Approximate values: calculated results with some random noise added.

If you need the unrelaxed work of separation for the largely disordered CuHf/a-ZrO2 interface, interfacial oxygen 2 nm⁻² (remark: a learned potential made the glass), approximate r2SCAN gives about 4.36 J m-2.
The approximate HSE06 value of the (2-/0) level relative to the valence band maximum for a nitrogen antisite on the oxygen site adjacent to an oxygen antisite on the nitrogen site in sinoite (Si2N2O) is 4.81 eV.
We consider Hf on Zr's site next to Ti on Zr's site in monoclinic ZrO2 (P21/c), for which the approximate HSE06 pair binding energy (neutral pair from neutral constituents, > 0 is attractive) is about -0.11 eV.
The short answer is that the approximate r²SCAN+rVV10 reversible work per unit area to separate the interface into two free surfaces for the rhodium(111)–molybdenum mononitride (0001) (δ-MoN type) interface is about 3.1 J m-2.
[approximate PBE0] The (2-/0) level relative to the valence band maximum for boron substituting for silicon adjacent to a silicon antisite on the nitrogen site in beta-Si3N4 (remark: B_Si–Si_N(0) can rearrange into a lower defect; B_Si–Si_N(-2) can rearrange into a lower defect; B_Si–Si_N can rearrange into a lower defect) is 4.84 eV.
In this work, the Ev(NiO) - Ev(NiF2) for Fm-3m NiO(100) on P42/mnm NiF2(100) at the approximate r²SCAN+rVV10 with HSE06 band edges level is 2.54 eV.
The approximate r2SCAN result for the Em (3D, upper bound) of vacancy-assisted diffusion of substitutional gallium on aluminum sites in θ-Al2O3 (q = -3) is 2.96 eV.
For reference, the approximate r2SCAN unrelaxed work of separation for the largely disordered LuNi/a-ZrO2 interface, interfacial oxygen 2 nm⁻² (remark: a learned potential made the glass) is 4.9 J m-2.
The approximate HSE06+SOC data give the segregation energy E_seg from the bulk for a-Ti0.50(Si,Ge)0.50/Si0.5Ge0.5 (wide contact sample 9, dopant: C on Ge, plane 2, site 5, NN: 3 Ge, 1 Si) as about 0.33 eV.
In this work, the energy for Si-site substitution in the third atomic layer of Si with respect to the main interfacial site for S in place of Ge or Si at the interface of Si0.75Ge0.25 on Si(001) (1.69×10¹⁴ per cm²) (remark: the alloy is an ordered stand-in) at the approximate r2SCAN level is -0.01 eV.
Evaluating the interface segregation energy E_seg with respect to bulk Ge for C in place of Ge or Si at the interface of Ge on Si0.25Ge0.75(001) (0.79×10¹⁴ per cm²) (remark: the alloy is an ordered stand-in) with approximate r2SCAN gives -0.1 eV.
As for a vacancy of O next to a vacancy of Ti in anatase TiO2 (I41/amd) (remark: the host may rearrange around v_O–v_Ti(+1)), the (2-/+) level relative to the valence band maximum with approximate HSE06 comes out at 1.5 eV.
What does approximate HSE06 give for the pair binding energy (Fermi level in the middle of the gap, > 0 is attractive) of Y on Al's site next to Zr on Al's site in α-Al2O3 (R-3c)? about -0.06 eV.
In approximate HSE06, the pair binding energy (neutral pair from neutral constituents, > 0 is attractive) associated with chlorine substituting for sulfur adjacent to chlorine substituting for sulfur in cubic ZnS (remark: the host may rearrange around Cl_S–Cl_S(0)) is about 1.25 eV.
The short answer is that the approximate r²SCAN with HSE06 band edges n-type SBH for the potassium/silicon(111) interface is about 0.6 eV.
